{"compound": "GaF3(10-14) (R-3c)/RbI(110) (Fm-3m)", "method": "ML-r2SCAN+rVV10 with HSE06 band edges", "valence offset (film less substrate) [eV]": -4.90}
{"compound": "CuBe3GaO5", "space_group": "R3m", "system": "(11-20) surface", "method": "ML-r²SCAN", "ionization potential [eV]": 4.76}